Learned estimates of DFT results for real and hypothetical materials (not simulated directly).

Ba6Sr2NbS10 (P-1) / ML-r2SCAN+U+rVV10 and HSE06 / electronic permittivity 4.78
monolayer BiOI on ZrSiTe / ML-r2SCAN+rVV10 / unrelaxed work of separation 0.22 J/m²
NaTaO3–LaAlO3 heterointerface, coherently strained to (001)-oriented AgSbO3 / an ML model of a dielectric-dependent hybrid + SOC (remark: this method failed a lab check) / hole barrier from the first layer into the second -0.30 eV
ML Bi2Se3 on a 1T-TaSe2 electrode / ML-r2SCAN+rVV10 / unrelaxed work of separation 0.26 J/m²
Fe2Pt9SbSn10Y12 (Pmmm) / ML-r²SCAN / shear modulus 49.0 GPa
Tm/c-BN(110) Schottky junction / ML-r²SCAN / interface energy 0.75 J/m²
Cd5CuO11Sb3 (P1), Cd self-interstitial (Cd_i) / ML-r2SCAN with HSE06 band edges (remark: further charges may be stable) / transition level above valence band (+1/0) 1.19 eV
(001) C2TiV surface (P4/mmm) / ML-PBEsol / surface energy 1.65 J/m2
amorphous 74.2TiO2–22.7HfO2–3.1Al2O3 (mol%) / ML-r2SCAN+rVV10 (remark: a learned potential made the glass) / Young's modulus 132 GPa
(111) Co2Pd3Pt3Sc2Sr25 surface (P2_1/m) / ML-r²SCAN / surface energy 0.43 J/m2
ScHfPd4Ge2 (P1) / ML-r²SCAN / energy of formation -0.78 eV/atom
SrPd2Sn2 (P21/m) / ML-r²SCAN / plasma frequency 4.62 eV
ZnO–In0.1875Al0.5Ga0.3125N heterointerface, coherently strained to (0001)-oriented ZnO / ML-HSE06 + SOC (remark: this method failed a lab check) / hole barrier from the first layer into the second 0.19 eV
PtIn2/ZnSe(110) Schottky junction / ML-r²SCAN / interface energy 0.91 J/m²
Ca5Ir7P2Y6 (P4/mmm) / ML-BEEF-vdW / energy of formation -0.73 eV/atom
AlGe6NaSi3 (P2_12_12_1) / ML-r²SCAN / shear modulus 45.2 GPa